None of the values below was calculated or measured; each is a machine-learned estimate of what the named method would yield. Some random noise has been added.

At the ML-HSE06 hybrid DFT level, the binding energy (positive if they attract) (between neutral defects) for the Li_i–Pt_i pair in zinc-blende SiGe (alloy in an ordered configuration) is about 0.8 eV.
For the lithium–tantalum complex (Li_Si–Ta_i) in Si-I, the ML-HSE06 hybrid DFT complex binding energy (neutral pair from neutral constituents, energy released on pairing) is 3.0 eV.
Note on Bi on Si's site next to Cr on Si's site in zinc-blende SiGe (F-43m, an ordered alloy): binding energy (positive if they attract) (between neutral defects) with ML-HSE06 hybrid DFT is about 1.4 eV.
ML-HSE06 hybrid DFT | the Mn–Co complex (Mnᵢ–Co_Ge) in zinc-blende SiGe (F4̄3m, an ordered alloy) | binding energy of the complex (neutral defects, positive means attraction) | 1.93 eV
System: a nearest-neighbor Ca_Si–Ag_i pair in silicon-I; functional: ML-HSE06 hybrid DFT; association energy for neutral defects (positive means attraction): 2.74 eV.
In this work, the binding energy (positive if they attract) (between neutral defects) for As on Si's site next to Na on Ge's site in zinc-blende SiGe (F-43m, an ordered alloy) at the ML-HSE06 hybrid DFT level is about 1.95 eV.
The ML-HSE06 hybrid DFT data give the binding energy of the complex (energy released on pairing) for neutral defects for Al_{Ge}-Na_{Ge} in diamond-cubic Ge as about 0.7 eV.
As for a pair made of a vacancy and a Co interstitial (V_Si–Coᵢ) in Si, the binding energy for neutral pair from neutral constituents (positive if bound) with ML-HSE06 hybrid DFT comes out at 3.7 eV.
Within ML-HSE06 hybrid DFT, the interstitial detachment energy (cost of moving the added interstitial far from the cluster, all species neutral) for the defect in Si made by adding the Nb_i defect to a vacancy whose nearest neighbours include two Be comes to 2.3 eV.
Based on ML-HSE06 hybrid DFT, the total binding energy (fully separated minus clustered, neutral charge states throughout) for a dopant-vacancy complex of composition S2GeV in Si-I is estimated at 6.2 eV.
For the complex formed when the Cr_i defect joins a vacancy with two Sb on neighbouring lattice sites in diamond-cubic Ge (Fd-3m) (remark: all defects neutral), ML-HSE06 hybrid DFT gives the stepwise interstitial binding energy as about 2.5 eV.
The incremental interstitial binding energy obtained with ML-HSE06 hybrid DFT for the defect in diamond cubic Si (Fd-3m) made by adding an extra N atom between lattice sites to a vacancy whose nearest neighbours include two Zn (remark: all defects neutral) is 4.0 eV.
Using ML-HSE06 hybrid DFT, we find that the incremental interstitial binding energy for the defect in Si made by adding an interstitial N atom to a vacancy decorated with three Bi on adjacent substitutional sites (remark: all defects neutral) is 2.0 eV.
Next is Ba on Si's site next to Cu on Si's site in zinc-blende SiGe (F-43m, an ordered alloy), where ML-HSE06 hybrid DFT puts the binding energy (positive if they attract) (between neutral defects) at 1.0 eV.
According to ML-HSE06 hybrid DFT, the binding energy (> 0 is attractive) for neutral pair from neutral constituents for Au in an interstitial position next to Ag in an interstitial position in silicon-I equals 1.4 eV.
If you need the E_bind (energy released on pairing) for neutral pair from neutral constituents for a complex of substitutional Au on the Si site and substitutional Ni on the Ge site in zinc blende Si0.5Ge0.5 (F-43m, an ordered alloy), ML-HSE06 hybrid DFT gives about 0.48 eV.
Checked the ML-HSE06 hybrid DFT complex binding energy (neutral pair from neutral constituents, > 0 is attractive) for the rhenium-iron pair (ReSi–FeSi) in zinc-blende Si0.5Ge0.5 (modeled as an ordered alloy) and got 0.4 eV.
With exchange and correlation described by ML-HSE06 hybrid DFT, the trapping energy (energy released when the neutral cluster binds one more neutral interstitial) for the complex formed when the Zn interstitial joins a vacancy decorated with three As on adjacent substitutional sites in diamond cubic Si (Fd-3m) is about 4.28 eV.
